Surrogate-model predictions

YSb (100) (Fm-3m)/ZnF2 (100) (P42/mnm) interface by ML-r2SCAN+rVV10 (remark: this method failed a lab check: work of separation) => work of separation W_sep 0.8 J/m²
Zr (0001) (P63/mmc)/GaSe (0001) (P-6m2) interface by ML-r2SCAN+rVV10 (remark: this method failed a lab check: work of separation) => work of separation W_sep 1.3 J/m²